Estimated by a model fitted to DFT

HfO2 in Pca21, P_Hf-Ta_Hf complex by ML-estimated HSE06 (remark: shallow levels aren't counted) => -6/-8 level relative to the VBM 5.82 eV